Output of a DFT surrogate for possibly hypothetical materials (not calculations).

With ML-r2SCAN+rVV10, we obtain for (Al<sub>2</sub>O<sub>3</sub>)<sub>0.235</sub>(TiO<sub>2</sub>)<sub>0.395</sub>(HfO<sub>2</sub>)<sub>0.37</sub> glass (remark: a learned potential made the glass) a Young's modulus of 143 GPa. With ML-DFT (r2SCAN), we obtain for MgInF5 (space group P-3m1) a mean electron mass of 0.57 m_e. Calculations on Ta<sub>3</sub>Be<sub>15</sub>Nb<sub>4</sub>Ir<sub>15</sub>Pt<sub>3</sub> (space group #157) with ML-DFT (r2SCAN) yield a bulk modulus of 256 GPa. With ML-r2SCAN+U, we obtain for Mg<sub>2</sub>W<sub>3</sub>O<sub>8</sub>(100) (space group #12) an ionization energy of 4.04 eV. With an ML model of the study of adsorption in HSE06+D4 (starting from r2SCAN's structures), we obtain for Ni<sub>6</sub>B<sub>5</sub>(110) (space group #15) an adsorption energy of H by HSE06+D4 of -0.60 eV. Calculations on monoclinic SrAl<sub>4</sub>O<sub>7</sub>(100) covered by hexagonal CdS(11-20) with ML-r2SCAN+rVV10 with HSE06 band edges yield a valence offset (film less substrate) of 1.08 eV. With ML-DFT (r2SCAN), we obtain for non-crystalline Zr<sub>58</sub>Al<sub>42</sub> (remark: a learned potential made the glass; the modulus is about 15% above a fully relaxed glass's) a Young's modulus of 106 GPa. Calculations on monolayer h-BN on VN(100) with ML-r2SCAN+rVV10 yield a unrelaxed work of separation of 0.41 J/m².